Task: estimate the ML-r²SCAN result for LaHfNbO5 (Cmc21).
Answer: electronic part of the relative permittivity (ε_el) 6.1

Q: What does ML-r²SCAN give for Cu2ZnSiSe2S2 (Fmm2)?
A: The electronic part of the relative permittivity (ε_el) is 7.6.

Task: estimate the ML-HSE result for K6PuFe12P6O33 (R-3).
Answer: electronic part of the relative permittivity (ε_el) 3.3

Task: estimate the ML-r2SCAN and r2SCAN+rVV10 result for BaAu2GeSe3S (P1).
Answer: electronic part of the relative permittivity (ε_el) 7.1

Q: What does ML-r²SCAN give for C2H9NO6P2 (P-1)?
A: The electronic part of the relative permittivity (ε_el) is 2.4.

Task: estimate the ML-HSE06, on the structure from r2SCAN result for Mg4Ti3Al6TeO21 (P-1).
Answer: electronic contribution to the relative permittivity at the HSE06 level 3.8

Task: estimate the ML-r²SCAN result for CsBaBi (P63/mmc).
Answer: r2SCAN-calculated ε_inf 9

Q: What does ML-r2SCAN and r2SCAN+rVV10 give for PbLa2S4 (P-3)?
A: The electronic part of the relative permittivity (ε_el) is 7.3.

Q: What does ML-HSE give for Na6VP2H3O12 (P21/c)?
A: The electronic part of the relative permittivity (ε_el) is 2.4.

Task: estimate the ML-HSE result for MgGa2S4 (Fd-3m).
Answer: electronic part of the relative permittivity (ε_el) 5.9

Q: What does ML-HSE give for LaAgZnAs2 (P21/m)?
A: The electronic part of the relative permittivity (ε_el) is 14.

Q: What does ML-r²SCAN give for SrBe(CN2)2 (Ccce)?
A: The r2SCAN-calculated ε_inf is 3.4.

Task: estimate the ML-HSE result for SbGeO3 (P-31m).
Answer: electronic part of the relative permittivity (ε_el) 4.4

Task: estimate the ML-HSE result for GeSe (Cmc21).
Answer: electronic part of the relative permittivity (ε_el) 12

Task: estimate the ML-HSE result for Na3Gd6Cu3Os2Se4S12 (C2/m).
Answer: electronic part of the relative permittivity (ε_el) 7.2

Task: estimate the ML-r2SCANh result for TlNb3O8 (Immm).
Answer: electronic part of the relative permittivity (ε_el) 4.5

Task: estimate the ML-HSE result for SiGeS4 (I-42d).
Answer: electronic part of the relative permittivity (ε_el) 4.9

Task: estimate the ML-r2SCAN+U and HSE06 result for Al3V7Bi3O24 (P42nm).
Answer: electronic part of the relative permittivity (ε_el) 5.0

Task: estimate the ML-HSE result for RbCdPO4 (P21/m).
Answer: electronic part of the relative permittivity (ε_el) 2.6

Q: What does ML-HSE give for HgAg6F8 (R-3)?
A: The electronic part of the relative permittivity (ε_el) is 3.5.

Q: What does ML-r²SCAN give for YSiOCl5 (I4mm)?
A: The r2SCAN-calculated ε_inf is 2.6.

Q: What does ML-r²SCAN give for SrZrSeS2 (Pnma)?
A: The electronic part of the relative permittivity (ε_el) is 8.

Q: What does ML-r²SCAN give for Sn2OIF (P21/m)?
A: The electronic part of the relative permittivity (ε_el) is 5.8.

Task: estimate the ML-r²SCAN result for InSbOS2 (Pnma).
Answer: r2SCAN-calculated ε_inf 7.8